Surrogate-model predictions for materials that may not exist:

| crystal | space group | method | result |
|---|---|---|---|
| Bi2PoO4Se | P4/mmm, no. 123 | ML-DFT (r2SCAN) | electron mass (in the ab plane) 0.189 m_e |
| Ir2AgSn4 | R-3m, no. 166 | ML-DFT (r2SCAN) | longitudinal sound speed 3.86 km/s |
| SrNpIrO6 | P312 | ML-DFT (r2SCAN) | distance to the next valence band of its spin 0.247 eV |
| Sc4Cr6O5 | C2/m, no. 12 | ML-DFT (r2SCAN) | largest spin moment within a sphere 2.76 μB |